compound, space group, functional, longitudinal sound velocity [km s⁻¹]
Ca9Mg21Fe8Co10Sn12, P-3, ML-r2SCAN, 4.82